These calculated values have been blurred a little, so none is exact.

If approximate r²SCAN+rVV10 with HSE06 band edges is used for the 2D heterostructure LaOCl/WSi2N4, the resulting conduction-band edge of LaOCl above that of WSi2N4 is 0.85 eV.
Result for arsenic occupying the silicon site at the interface of GaP grown on (001)-oriented silicon (1.69×10¹⁴/cm²), approximate r2SCAN level, segregation energy from bulk Si: -0.1 eV.
Q: What is the approximate r²SCAN (VASP, unrelaxed, k points: 2) change in electron Schottky barrier height for As for Si in plane 1 (site 2, with 2 Mo and 3 Si as neighbours) at a contact of amorphous Mo0.33Si0.67 on Si, sample 1? A: about -0.18 eV.
Note on the vacancy-oxygen pair (V_{Ga}–O_{N}) in gallium nitride: pair binding energy (neutral defects, energy released on pairing) with approximate HSE06 is 3.46 eV.
The approximate HSE06 functional places the metastable charge-state transition level (4−/5−) under the CBM for a vacancy of Hf next to interstitial H in HfSiO4 (I41/amd) (remark: v_Hf–H_i(-5) may not be converged) at 2.45 eV.
Approximate HSE06 puts the pair binding energy (neutral defects, energy released on pairing) for the hydrogen-molybdenum pair (H_{i}–Mo_{In}) in bixbyite indium(III) oxide at about -0.79 eV.
System: LaRh2(110) deposited on Cu2GeSe3(010) (remark: this method failed a lab check: work of separation); functional: approximate r²SCAN+rVV10; W_sep: about 2.03 J/m².
As for the a-SiO2/Mo3Ni interface (remark: a learned potential made the glass), the unrelaxed work of adhesion with approximate r2SCAN comes out at 1.64 J/m².
In the approximate r2SCAN description of the silicon-beryllium pair (Si_{Al}–Be_{Al}) in aluminum arsenide, the relative energy of the most stable configuration found at 5.68 Å separation (q = 0, closest pair set to zero) is 0.0 eV.
Evaluating the conduction-band edge of Hg0.125Zn0.875S0.875Te0.125 above that of Al0.9375Ga0.0625P0.8125Sb0.1875 for Al0.9375Ga0.0625P0.8125Sb0.1875/Hg0.125Zn0.875S0.875Te0.125 on GaAs(110) (remark: this method failed a lab check: barrier for electrons) with approximate HSE06+SOC gives -0.24 eV.
Density functional theory with approximate r2SCAN puts the formation energy of a vacancy for V_{Pt}-mediated Ge_{Pt} diffusion in platinum at about 0.60 eV.
The entry for Hf in the W matrix (T = 900 K) records the approximate r2SCAN segregation energy at the most favorable site as about -0.57 eV.
